Formula, Space group, Case, Method, Remark, Result
Ta6Nb2Ag4CN3, P-6, -, ML-r2SCAN, -, estimated energy gap 0.00 eV
LaSi/diamond(111) interface, -, -, ML-r2SCAN with HSE06 band edges, this method failed a lab check, barrier height ΦBn 3.95 eV
Ca2Al3C4, R-3m, -, ML-r2SCAN, -, bulk modulus B0 120 GPa
Sc3S2, P-3m1, (10-13) surface, ML-r2SCAN+rVV10, -, workfunction 3.11 eV
Sc5HfAg4, P4/mmm, -, ML-r2SCAN, -, G-modulus 35.5 GPa
film of a-Zr0.8Er0.2O1.9 on GaN, -, -, ML-r2SCAN with hybrid band edges, a learned potential made the glass; this method failed a lab check; 4f levels left out, electron barrier height 1.37 eV
SrNi4P2, Cmmm, -, ML-r2SCAN, -, E_f -0.64 eV/atom
glassy Si0.7Ti0.3O0.71N0.86, -, -, ML-r2SCAN+rVV10, a learned potential made the glass, energy of formation -1.96 eV/atom
NiAl(110)/ML PdSe2 contact, -, -, ML-r2SCAN+rVV10 with HSE06 band edges, this method failed a lab check, barrier height ΦBn 1.02 eV
GaCl2F, Ama2, -, ML-TASK, -, estimated energy gap 5.74 eV
Zr8OsW15O64, R3, -, ML-r2SCAN, -, bulk modulus B0 30.7 GPa
MgMnIn2F6, Fm-3m, -, ML-HSE06, -, electronic part of the relative permittivity (εel) 3.36